C16H14CdAs7 [P-1] was studied in ML-r2SCAN+rVV10, where its heat of formation equals 0.07 eV/atom.